Q: What does ML-r2SCAN+rVV10 with HSE06 band edges give for monolayer MoSSe (S side down) on VSe2 (remark: this method failed a lab check)?
A: The n-SBH is 0.77 eV.